53.8La<sub>2</sub>O<sub>3</sub>-24.6HfO<sub>2</sub>-21.5SiO<sub>2</sub> glass (mol%); ML-r2SCAN+rVV10 (remark: a learned potential made the glass); density: 6.34 g cm⁻³
CsNaLaTaO<sub>5</sub> [P4/nmm], T = 300 K; ML-DFT-r2SCAN; κ<sub>lat</sub> without phonon-isotope scattering: 2.70 W/(m·K)
ZrSe<sub>3</sub>(001) [P2<sub>1</sub>/m]/MoSe<sub>2</sub>(0001) [P6<sub>3</sub>/mmc] heterointerface, coincidence cell 2; ML-r2SCAN+rVV10 with HSE06 band edges; VBO (ZrSe<sub>3</sub> relative to MoSe<sub>2</sub>): -0.43 eV
Y2OS2 [Immm], (011) surface; ML-r2SCAN+rVV10; valence band maximum below the vacuum level: 6.14 eV
Sr<sub>2</sub>FeO<sub>3</sub>Br [P4/nmm]; ML-r2SCAN+U+rVV10 and HSE06; optical dielectric constant: 3.96
GaVSe<sub>3</sub> [P2<sub>1</sub>/m], T = 300 K; ML-DFT-r2SCAN; κ<sub>lat</sub> without phonon-isotope scattering: 5.1 W/(m·K)
C<sub>8</sub>H<sub>16</sub>CuN<sub>2</sub>O<sub>5</sub> [Pmmn], hydrogen on the carbon site (HC), growth conditions giving the lowest defect formation energy; ML-r2SCAN with HSE06 band edges (remark: further charges may be stable); defect formation energy E^f for a mid-gap Fermi level: 1.49 eV
Cs(100) [Im-3m]/ZnAl<sub>2</sub>S<sub>4</sub>(110) [Fd-3m] interface; ML-r2SCAN+rVV10 (remark: this method failed a lab check); work of separation: 0.86 J/m2
CdTe(110) [F-43m]/BeS(110) [F-43m] interface; ML-r2SCAN+rVV10 (remark: this method failed a lab check); work of separation: 0.14 J/m2
LiEuGe<sub>2</sub> (001) surface [Pnma]; ML-DFT-r2SCAN; electron work function: 3.28 eV
CaH<sub>2</sub> (111) surface [Fm-3m]; ML-r2SCAN+rVV10; surface energy per unit area: 0.53 J/m2
Ag(001) on GeO2(0001) (quartz structure); ML-r2SCAN+rVV10 (remark: this method failed a lab check); work of separation: 0.45 J/m2
Fe<sub>2</sub>RuBe<sub>2</sub>Si<sub>3</sub> (101) surface [P4/mmm]; ML-DFT-r2SCAN; electron work function: 4.63 eV
β-AlGaO<sub>3</sub>/β-Al<sub>0.75</sub>In<sub>0.5</sub>Ga<sub>0.75</sub>O<sub>3</sub> interface (substrate: β-AlGaO<sub>3</sub>(001)); an ML model of a dielectric-dependent hybrid + SOC (remark: this method failed a lab check); CBO (β-Al<sub>0.75</sub>In<sub>0.5</sub>Ga<sub>0.75</sub>O<sub>3</sub> relative to β-AlGaO<sub>3</sub>): -1.05 eV
SrAsPdF9 [P-1]; ML-DFT-r2SCAN; predicted band-gap energy: 2.16 eV
Zn<sub>10</sub>Cd<sub>3</sub>Ga<sub>2</sub>Si<sub>13</sub>As<sub>28</sub> [Cm], nickel-for-zinc substitution (NiZn), growth conditions giving the lowest defect formation energy; ML-r2SCAN with HSE06 band edges (remark: further charges may be stable); defect formation energy E^f for a mid-gap Fermi level: 0.93 eV
Hf<sub>2</sub>Zn<sub>3</sub>In<sub>3</sub> [Pmmm]; ML-DFT-r2SCAN; modulus of elasticity in shear: 62 GPa
Al [Fm-3m], dilute Hf solute; ML-DFT-r2SCAN; dissolution energy from the elemental solute: -1.09 eV
Sc<sub>2</sub>ZrGe<sub>5</sub>Te [Pmmn]; ML-DFT-r2SCAN; E<sub>f</sub>: -0.70 eV/atom
antiperovskite Y<sub>3</sub>InC, In/Y site exchange, charge: 0; ML-DFT-r2SCAN; defect formation energy E<sub>form</sub> of a closely spaced antisite pair: 5.83 eV
TaN(100) [Fm-3m] on Sn<sub>2</sub>S<sub>3</sub>(001) [Pnma]; ML-r2SCAN+rVV10 with HSE06 band edges (remark: this method failed a lab check); E<sub>c</sub> − E<sub>F</sub> at the interface: 0.53 eV
AuPd8Te2 [C2/m, No. 12]; ML-DFT-r2SCAN; B<sub>0</sub>: 139 GPa
Zr11PO24 [Pmm2]; ML-r2SCAN+U and HSE06; total (electronic + ionic) dielectric constant: 33.9
Sr<sub>5</sub>Ta<sub>4</sub>O<sub>15</sub> (0001) surface [P-3c1]; ML-DFT-r2SCAN; valence band maximum below the vacuum level: 5.43 eV